Calculated results with some random noise added

Q: What does approximate hybrid DFT (HSE06) give for an O vacancy defect paired with a substitutional C impurity at the O site (Vac_O–C_O) in alpha-Al₂O₃ in R3̄c (remark: C_O–v_O(+6) can rearrange into a lower defect; the host may rearrange around C_O–v_O(+6); C_O–v_O(+6) may not be converged; C_O–v_O(+5) can rearrange into a lower defect; C_O–v_O(+5) may not be converged)?
A: The transition level below conduction band (+6/+5) is 7.47 eV.

Task: estimate the approximate hybrid DFT (HSE06) result for N on O's site next to Si on Ge's site in rutile GeO2 in P42/mnm (remark: N_O–Si_Ge(+4) has rearranged away from the named sites).
Answer: transition level below conduction band (+4/0) 2.94 eV

Q: What does approximate hybrid DFT (HSE06) give for a substitutional Li impurity at the Al site paired with a substitutional Li impurity at the Al site (Li_Al–Li_Al) in AlN (remark: Li_Al–Li_Al(-4) may not be converged; Li_Al–Li_Al can rearrange into a lower defect)?
A: The transition level below conduction band (-3/-4) is 1.75 eV.

Task: estimate the approximate hybrid DFT (HSE06) result for F at an interstitial site paired with a substitutional Y impurity at the Hf site (Fᵢ–Y_Hf) in monoclinic HfO₂ in P2₁/c (remark: Y_Hf–F_i(0) can rearrange into a lower defect; the host may rearrange around Y_Hf–F_i(0); the host may rearrange around Y_Hf–F_i(-1); Y_Hf–F_i can rearrange into a lower defect).
Answer: transition level below conduction band (0/-1) 5.06 eV

Task: estimate the approximate hybrid DFT (HSE06) result for H at an interstitial site paired with a substitutional Si impurity at the La site (Hᵢ–Si_La) in hexagonal La₂O₃.
Answer: transition level below conduction band (0/-2) 0.35 eV

Task: estimate the approximate hybrid DFT (HSE06) result for a C vacancy defect paired with a substitutional F impurity at the C site (Vac_C–F_C) in 4H-SiC.
Answer: transition level below conduction band (0/-1) 0.69 eV

Task: estimate the approximate hybrid DFT (HSE06) result for a substitutional O impurity at the N site paired with a substitutional C impurity at the B site (O_N–C_B) in h-BN in P6₃/mmc.
Answer: transition level below conduction band (+1/0) 2.84 eV

Task: estimate the approximate hybrid DFT (HSE06) result for H at an interstitial site paired with a substitutional P impurity at the Si site (Hᵢ–P_Si) in orthorhombic Si₂N₂O in Cmc2₁ (remark: P_Si–H_i(+2) is lower with its parts further apart).
Answer: transition level below conduction band (+2/0) 3.86 eV